Wherever a method is named below, the value is a machine-learned estimate of what it would give, not a calculation or measurement. Some random noise has been added.

System: Ge occupying one W site immediately neighbouring Ba at a site normally held by W in bulk 2H-WSe2; functional: ML-predicted HSE06; neutral-state binding energy: 1.18 eV.
Our ML-predicted HSE06 estimate of the neutral binding energy (referenced to the two isolated neutral defects, positive if pairing is favoured) for a complex of a single Li atom replacing Al and the H-on-O substitution at nearest-neighbour separation in α-Al2O3 is about 2.4 eV.
For an extra Mn atom between lattice sites trapped by a monovacancy with four Ga substituted in its first shell in silicon, ML-predicted HSE06 gives the sequential binding energy (energy with which the preformed neutral cluster holds one further neutral interstitial) as 1.9 eV.
The ML-predicted HSE06 data give the overall cluster binding energy (all species neutral, positive when more stable than the fully separated parts) for the vacancy-centred Ga3SnV cluster in Ge as 2.5 eV.
In this work, the work of separation after relaxation for the interface between NiAl(110) and TiO2-ended cubic perovskite-type SrTiO3(001) containing 6.6 atoms of S per square nanometre (remark: this method failed a lab check: a work of adhesion's change between two substrates) at the ML-predicted r2SCAN+rVV10 level is 0.70 J/m².
